Estimates, from a fitted model

ML-estimated formation energy [eV/atom]
O$_{6}$Sm$_{2}$Sr$_{3}$ (Pa$\bar{3}$, No. 205) | -3.39
Cu2MnSi | -0.13
Zn0.92Ga1.94Fe0.06O4 (Fd-3m) | -2.15
FeH$_{6}$Sr$_{2}$ | -0.55
CoN$_{2}$Na$_{3}$ (P4$_{2}$/mnm, No. 136) | -0.20
NdNbC$_{3}$ | -0.44
K$_{2}$O$_{2}$Zn | -1.60
HfO$_{6}$Zr$_{2}$ | -3.83
MnO$_{3}$Rb$_{2}$ | -1.85
H3Ga | 0.17
AuI$_{3}$ (gold triiodide) | -0.06
CaCo$_{2}$ | -0.04
LuAlGa9Si4 | -0.13
MoPt$_{3}$ | -0.22
Sm6I13 | -1.66
Pb$_{3}$Pd$_{4}$ | -0.32